Estimates, from a fitted model

compound | ML-estimated band gap energy [electronvolts]
Al0.03Ga0.97P: 2.27
Bi10Te3Se2O28: 3.04
Sr2Mg3H10: 3.71
In0.89Ga0.11As: 0.49
Sb2S1.53Se1.47: 1.38
Ga0.9Hg0.3Sb0.7Te0.1: 0.46
Sr2NbAl5Cu2O14: 2.86
YGaCu2Te5: 0.49
Co3SbNO4: 1.87
TlCr0.94Al0.06O3: 1.41
orthorhombic SrTm2Ti3O10 (C222): 3.28
TiPb2O4: 2.96
MnTl2SiSe4: 1.77
BaCuSe3As: 1.64
Ca2Rh0.6GeO3.4: 2.51
Mg0.99Ca0.01O: 7.73
CsEu2CuSe4 (Cmcm): 1.06
Ba7Zn3IF19: 6.73
SrSnS3: 1.68
Sr12Al14S33: 4.15
Sb2Sn(SO)2: 1.83
diphosphorus trisulfide (P2S3): 3.11
Cs0.7Rb0.3F: 9.72
Ba2In6Hg3S14: 2.29
TiAg2Cl6: 2.14
GdCd4In3S10: 2.35
Nd0.04CdIn1.96O4: 2.89
EuAg2Sb6S11: 1.12
KTbSe2O8: 4.67
KBi5Se8: 0.53
P1.9Te0.1S5: 2.67
CsN7.68O0.32: 3.89